A fitted model's guesses for real and hypothetical materials (not first-principles results):

Formula & Theory & Remark & Effective workfunction Φ$_{eff}$ [eV] \\
\hline
crystalline Ru$_3$W/a-HfSiO$_4$ & ML-DFT (r2SCAN) & a learned potential made the glass; this method failed a lab check & 4.63 \\